Surrogate-model predictions

SrPd<sub>5</sub>(11-21) [P6/mmm] on top of TmTl(111) [Pm-3m]; ML-estimated r2SCAN+rVV10; work of separation 3.17 J/m²